Surrogate-model predictions

wurtzite GaN, V_Ga-N_i pair
functional: ML-HSE06
pair binding energy at total charge +2: 3.9 eV

wurtzite AlN [P63mc], C substituting for N as a nearest neighbour of the W_Al substitutional defect
functional: ML-estimated HSE06
binding energy of the +2 complex: 2.68 eV

monoclinic HfO2, Br_O-F_O pair
functional: ML-predicted HSE06
binding energy (positive if they attract) (Br_O(-1) + F_O(+1) → Br_O–F_O(0)): 0.69 eV

4H-SiC, Au_C-F_Si pair
functional: estimated HSE06
fixed-charge binding energy (q = -2): 3.62 eV

β-Ga2O3, Ca_Ga-Sr_Ga complex
functional: ML-predicted HSE06
equilibrium binding energy at mid-gap: -0.37 eV

theta-Al2O3, N on O's site next to interstitial Be
functional: ML-HSE06
binding energy for N_O(+1) + Be_i(+2) → N_O–Be_i(+3): -1.03 eV

rutile GeO2 [P42/mnm], Mn interstitial and Ga substituting for Ge on neighbouring sites
functional: surrogate HSE06
pair binding energy at total charge +2: 1.62 eV